# Machine-learning estimates for possibly hypothetical materials (not calculations)

W$_3$Rh$_2$Ir$_3$ (Immm) was studied in ML-r2SCAN+rVV10, where its Young modulus equals 509 GPa.
Ba$_2$UO$_2$(PO$_4$)$_2$ (P$\bar{1}$) was studied in ML-DFT-r2SCAN, where its Young modulus equals 58 GPa.